Estimated by a model fitted to DFT

The P-on-O substitution as a nearest neighbour of substitutional F on the O site in monoclinic HfO2 [P21/c] was studied in estimated HSE06 (remark: shallow levels aren't counted), where its transition level above valence band (+4/+2) equals 2.13 eV.
Within estimated HSE06, the Be-on-C substitution and Ge substituting for C side by side in 4H-SiC [P63mc] (remark: shallow levels aren't counted) is found to have a transition level for 0/-1 relative to the VBM of 1.41 eV.